## orthorhombic ScCuSCl2 (Cmcm)
ML-r²SCAN + spin-orbit coupling results
conduction-band spin splitting: 0.0 meV

## triclinic As2XeF14 (P-1)
ML-r²SCAN + spin-orbit coupling results
conduction-band spin splitting: 0.0 meV

## tetragonal Cs4BiSbCl12 (I41/amd)
ML-r²SCAN + spin-orbit coupling results
conduction-band spin splitting: 0.0 meV

## monoclinic MgPSe2Te (C2/m)
ML-r²SCAN + spin-orbit coupling results
conduction-band spin splitting: 0.0 meV